Lu3GaSe2 (space group I4/mmm) by ML-DFT-r2SCAN => incompressibility 76 GPa
(Li,Pr)O_x-inserted amorphous SiO₂/HfO₂ (inserted cations: 75% Li, 25% Pr) by ML-DFT-r2SCAN (remark: a learned potential made the glass; this method failed a lab check; the HfO2 is largely crystalline) => shift in threshold voltage -0.809 V
K₂Hg₂ZnSiSe₆ (space group C2/c) by ML-DFT-r2SCAN => G 11.5 GPa
(101)-oriented Nd₂Rh₄Si₃ surface (space group Cmce) by ML-DFT-r2SCAN => workfunction 3.68 eV
Pt₃Ti on top of a-HfSiO₄, with 4.5 O/nm² at the interface by ML-DFT-r2SCAN (remark: a learned potential made the glass; this method failed a lab check) => gate electrode EWF 5.61 eV
(221)-oriented TlMoO₃ surface (space group Pm-3m) by ML-DFT-r2SCAN => workfunction 4.38 eV
HgCdS2 (space group Pna21), La on Hg's site, in the growth that favours it most by ML-r2SCAN+rVV10 with HSE06 band edges (remark: further charges may be stable) => formation energy with the Fermi level at midgap 0.73 eV
Pna21 ZnSiN2(100) on F-43m AlP(110) by ML-r2SCAN+rVV10 with HSE06 band edges => valence band offset E_v(film) − E_v(substrate) -1.15 eV